Machine-learning estimates, not calculations

ML-r²SCAN+rVV10 predicts that P-3m1 CaCd2P2(10-11) on P63mc GaN(10-10) has an ideal work of separation (W_sep) of 1.1 J/m^2.
ML-r²SCAN+rVV10 gives Pnma NiGe(001) on Fm-3m Li2Te(110) (remark: this method failed a lab check: work of separation) an ideal work of separation (W_sep) of 0.6 J/m^2.
ML-r²SCAN+rVV10 predicts that Pm-3m Sc3InN(111) on P63/mmc Hf2S(0001) has an ideal work of separation (W_sep) of 3.7 J/m^2.
ML-r²SCAN+rVV10 gives P63/mmc Zn(0001) on Pnma SrGd2O4(100) (remark: this method failed a lab check: work of separation) an ideal work of separation (W_sep) of 0.7 J/m^2.